# Predictions of a model fitted to DFT for real and hypothetical materials

W2IrS6 (C2/m) | ML-r2SCAN+rVV10 | ε$_{1}$ at 633 nm: 9.4
Li$_{5}$Al$_{3}$Ga$_{2}$Ge$_{5}$ (#129) | ML-DFT-PBEsol | density: 3.99 g/cc
Cs$_{2}$RbInBr$_{6}$ (#225) | ML-DFT (r2SCAN) | electron DOS effective mass: 0.44 mₑ
Ce$_{2}$In$_{3}$Si$_{2}$ (#12) | ML-DFT (r2SCAN) | ε″ (interband, 1.5 eV): 30.0
In0.1875Ga0.8125As0.3125Sb0.6875/In0.6875Al0.0625Ga0.25As on InAs(110) | ML-HSE06 with spin–orbit coupling | predicted bandgap of In$_{0.6875}$Al$_{0.0625}$Ga$_{0.25}$As: 0.336 eV
lead orthogermanate (Pb$_{2}$GeO$_{4}$) (#14), O monovacancy ($\mathrm{V_{O}}$), defect formation energy minimized over growth conditions | ML-r2SCAN with HSE06 band edges (remark: further charges may be stable) | E$_{form}$ at the VBM (q = 0): 0.98 eV
RbCrGeSe$_{3}$ (#11) | ML-r2SCAN+rVV10 | spacing of the two lowest conduction bands in the spin channel of the CBM: 0.11 eV
Ta$_{3}$Al$_{3}$VInO$_{16}$ (#12) | ML-r2SCAN shifted to the HSE06 gap | direct absorption edge (α = 10 μm⁻¹): 3.97 eV